Machine-learning estimates for real and hypothetical materials (not first-principles results).

According to an ML model of the study of adsorption in HSE06+D4 (starting from r2SCAN's structures), the (101) surface plane of MnTlCuNiBa in No. 129 has an E_ads of COOH (HSE06+D4) of -2.08 eV. At the ML-HSE06 with spin–orbit coupling level, a GaAs/In0.125Al0.625Ga0.25P heterostructure, strained to Ge (110) (remark: this method failed a lab check) shows a CBO (second layer − the first layer) of 0.04 eV. At the ML-r2SCAN level, PtRuZr6 in No. 139 shows a bulk modulus K of 125 GPa. According to ML-r2SCAN+rVV10 with HSE06 band edges, Cu(110) (Fm-3m)/RbSmS2(10-11) (R-3m) (remark: this method failed a lab check; 4f levels left out) has an n-type Schottky barrier of 0.59 eV. According to ML-PBEsol, Li4Zn4Ga4Ir3Ru3 in P-3m1 has a bulk modulus K of 148 GPa. According to ML-r2SCAN with hybrid band edges, the single-layer MoS2–amorphous Sc0.7Al0.3O1.5 interface (remark: a learned potential made the glass; this method failed a lab check) has a CBO (insulator − the semiconductor) of 2.76 eV. According to ML-PBEsol, IrSiSe3 in C2/c has a rigidity modulus of 24.7 GPa. According to ML-r2SCAN with HSE06 band edges, hafnium incorporated on the scandium sublattice in WScN3 in No. 11 (remark: further charges may be stable) has a charge-state transition level (+/0) referenced to the VBM of 2.35 eV. According to ML-r2SCAN+rVV10 with HSE06 band edges, antimony incorporated on the tellurium sublattice in Al2Cu2Te3S in No. 5 (remark: further charges may be stable) has a charge-state transition level (0/-) referenced to the VBM of 0.53 eV. According to ML-r2SCAN, the (101) surface plane of Pd10Hg5Lu12Tb18 in No. 112 has a work function Φ of 3.29 eV. According to ML-r2SCAN, Si in Pd at 500 K has an intergranular segregation free energy of -0.95 eV. At the ML-HSE06 level, the (001) surface plane of Zr3Ca4O10 in No. 139 (from the bulk band edges) shows an ionization potential of 5.74 eV. At the ML-r2SCAN+rVV10 level, BL VRuTe4 (remark: this method failed a lab check) shows a reversible work of separation per unit interface area of 0.383 J m⁻². At the ML-r2SCAN+rVV10 with HSE06 band edges level, the fluorine interstitial in RbSb2 in No. 12 (in the growth regime where the defect forms most readily) (remark: further charges may be stable) shows a defect formation enthalpy with the Fermi energy at midgap of 0.74 eV. At the ML-r2SCAN with HSE06 band edges level, carbon incorporated on the oxygen sublattice in Hf2ON2 in No. 139 (in the growth regime where the defect forms most readily) (remark: further charges may be stable) shows a defect formation enthalpy with the Fermi energy at midgap of 4.46 eV. According to ML-r2SCAN, glassy SnGe (atomic ratio Sn:Ge = 48:52) (remark: a learned potential made the glass) has a total dielectric constant (electronic + ionic) of 25.3. At the ML-r2SCAN+rVV10 with HSE06 band edges level, P6/mmm YSi2(11-20) on P3m1 CuScS2(11-20) (remark: this method failed a lab check) shows an n-type Schottky barrier of 0.73 eV. According to ML-r2SCAN+rVV10, P-3m1 MgI2(0001) on P21/m Ta2Se3(10-1) (remark: this method failed a lab check) has a work of separation (WoS) of 0.23 J m⁻². At the ML-r2SCAN level, HfCa7Si4O17 in No. 19 shows an average LTC at room temperature excluding isotope scattering, from r2SCAN Boltzmann transport calculations of 1.44 W m-1 K-1. At the ML-r2SCAN level, Mg5Ga2 on Ge(111) shows a specific interface energy γ_i of 0.39 J m⁻². According to ML-r2SCAN, the HfGe2–GaAs(001) interface has a specific interface energy γ_i of 0.23 J m⁻². At the ML-r2SCAN level, Pr2Sn2O7 in P21 shows an average LTC at room temperature excluding isotope scattering, from r2SCAN Boltzmann transport calculations of 3.03 W m-1 K-1. According to ML-r2SCAN+U, CoNiLi2O4 in No. 2 has a predicted bandgap energy of 0.71 eV. At the ML-r2SCAN level, O in Pt at 550 K shows an intergranular segregation free energy of -0.53 eV. At the ML-r2SCAN with HSE06 band edges level, boron incorporated on the silicon sublattice in SiC in No. 156 (remark: further charges may be stable) shows a charge-state transition level (0/-) referenced to the VBM of 0.36 eV. According to ML-r2SCAN, Zn6GeO8 in No. 14 has a bulk modulus K of 152 GPa. According to ML-r2SCAN+rVV10, Sb3AsO6 in No. 11 has a hole effective mass of 2.29 mₑ. According to ML-r2SCAN, Cu8Y3Ca5O16 in No. 123 has a predicted bandgap energy of 0.00 eV. At the ML-r2SCAN+rVV10 level, Al5Si5As3P2 in No. 1 shows an average LTC at room temperature excluding isotope scattering, from r2SCAN Boltzmann transport calculations of 44 W m-1 K-1. According to ML-r2SCAN, CaZn(GeO3)2 in R-3 has a total (electronic + ionic) dielectric constant of 11.1. According to ML-r2SCAN+U, Ba2YTi3O8 in P4/mmm (remark: without LO-TO splitting) has a highest phonon wavenumber at q = 0 (without LO–TO splitting) of 679 1/cm. According to ML-r2SCAN+rVV10, the (110) surface plane of GaRhBa2 in No. 123 has a work function Φ of 2.35 eV.